Estimates, from a fitted model

Columns: ML-estimated static dielectric constant; ML-estimated bulk modulus [GPa]; ML-estimated Debye temperature Θ_D [K]
NaEuMnO3 | 16.8 99 385
ZnS0.52Se0.48 [F-43m, No. 216] | 8.8 71 303
Na0.03Li2.97N | 9.6 46.7 660
SrClBr | 8.2 34.9 213
BaAl2O6 | 8.8 92 441
CoGeSeO6 | 9.9 133 497
Si3Al2O9 | 4.79 56 575
Ba1.8Sr0.2InNbLa0.036O6.054 | 30.5 146 446
TlYCuWO6 | 21.4 100 325
SrW0.9Mo0.1O4 | 9.0 71 317
Ba0.84Sr0.16MnO3 | 32.8 110 411
LiCaTaO4 | 18.4 99 440
Cu6PtO8 | 10.4 141 335
ClDy3O4 [Cmcm] | 11.6 107 333
Ca3Al2Si3W2O16 | 14.0 125 524
Sr3Nb6Si4O26 | 44.9 83 490
TmGa2S4 | 11.6 56 278
Er3Zn2Ta3O14 | 19.3 154 397
NiGeF6 | 4.90 33.1 418
NdTiNbO6 | 34.7 139 467
Ca2SbO3(PO4) | 12.0 118 535
RbNiH3 [Pm-3m, No. 221] | 10.1 36.7 299
EuInO3 | 17.2 167 405
ScTaCu2O6 | 20.9 134 435
Zr3Nb8Zn3Sn2O31 | 40.9 163 435
SrHf0.8Ti0.2O3 | 39.7 157 484
NaZnNbO4 | 13.0 97 425
In2Mo3O12 | 6.5 26.5 274
Ce2CoNiO6 | 20.7 168 396
Ba9Ce2Ge12O36 | 10.7 79 362
InSI [I4_1/a, No. 88] | 8.9 17.0 144
Sr4LaBi3O10 | 26.6 61 285